{"compound": "MgGeN₂", "space_group": "No. 64", "system": "at 300 K", "method": "ML-r²SCAN", "median τph (heat carriers) [ps]": 40.2}
{"compound": "Na₂Zn(AsO₄)(OH)", "space_group": "No. 14", "system": "at 300 K", "method": "ML-r²SCAN", "median τph (heat carriers) [ps]": 4.6}
{"compound": "CsSr₂PaO₅", "space_group": "No. 64", "system": "at 300 K", "method": "ML-r²SCAN", "median τph (heat carriers) [ps]": 8.0}
{"compound": "CuCd₂SbTe₄", "space_group": "No. 121", "system": "at 300 K", "method": "ML-r²SCAN+rVV10", "median τph (heat carriers) [ps]": 15.3}
{"compound": "LiLu₂InO₆", "space_group": "No. 14", "system": "at 300 K", "method": "ML-r²SCAN", "median τph (heat carriers) [ps]": 10.4}
{"compound": "Y₂GaVO₆", "space_group": "No. 146", "system": "at 300 K", "method": "ML-r²SCAN+U", "median τph (heat carriers) [ps]": 6.7}
{"compound": "BaBe₂(BO₃)₂", "space_group": "No. 70", "system": "at 300 K", "method": "ML-r²SCAN", "median τph (heat carriers) [ps]": 3.49}
{"compound": "BaYCuSe₃", "space_group": "No. 62", "system": "at 300 K", "method": "ML-r²SCAN+rVV10", "median τph (heat carriers) [ps]": 10.8}
{"compound": "NaC₂N₃", "space_group": "No. 14", "system": "at 300 K", "method": "ML-r²SCAN", "median τph (heat carriers) [ps]": 2.97}
{"compound": "Na₂SnSe₃", "space_group": "No. 2", "system": "at 300 K", "method": "ML-r²SCAN+rVV10", "median τph (heat carriers) [ps]": 6.6}
{"compound": "BaSbO2F", "space_group": "P21/m", "system": "at 300 K", "method": "ML-r²SCAN", "median τph (heat carriers) [ps]": 4.5}
{"compound": "Tl₂SnS₃", "space_group": "No. 2", "system": "at 300 K", "method": "ML-r²SCAN+rVV10", "median τph (heat carriers) [ps]": 6.8}
{"compound": "Ca₂SnO₄", "space_group": "No. 55", "system": "at 300 K", "method": "ML-r²SCAN", "median τph (heat carriers) [ps]": 8.7}
{"compound": "Zn₂AlTaN₄", "space_group": "No. 31", "system": "at 300 K", "method": "ML-r²SCAN", "median τph (heat carriers) [ps]": 82}
{"compound": "HfSnO4", "space_group": "P42/mnm", "system": "at 300 K", "method": "ML-r²SCAN", "median τph (heat carriers) [ps]": 20.9}
{"compound": "LaScTeO₆", "space_group": "No. 149", "system": "at 300 K", "method": "ML-r²SCAN+U", "median τph (heat carriers) [ps]": 9.5}